ML estimates for materials that may not exist

(201)-oriented Ca$_2$MgAu$_2$ surface (P4/mbm, no. 127)
functional: ML-DFT (r2SCAN)
work function: 3.13 eV